Predictions of a model fitted to DFT for materials that may not exist:

With ML-HSE06 + spin-orbit coupling, we obtain for In0.625Al0.0625Ga0.3125P/In0.125Ga0.875As0.8125P0.1875 on GaAs(001) (remark: this method failed a lab check) an Ec(In0.125Ga0.875As0.8125P0.1875) - Ec(In0.625Al0.0625Ga0.3125P) of -0.12 eV.